# Estimates from a network trained on simulations (not first-principles results)

With ML-DFT-r2SCAN, we obtain for the (100) surface of Ag2Au2Sb [C2/m] a surface energy of 0.59 J/m².
Calculations on a neutral vacant Si site (Va_Si) in GaSi6B [C2] (Si-rich) with ML-DFT-r2SCAN yield a formation energy of 2.70 eV.
With ML-DFT-r2SCAN, we obtain for Li in the Cu matrix (T = 900 K) a free energy of segregation to grain boundaries of -0.23 eV.
Calculations on CsKGa2O4 [Pbca] with ML-PBE0 (remark: without LO-TO splitting) yield a highest zone-center phonon frequency of 802 cm⁻¹.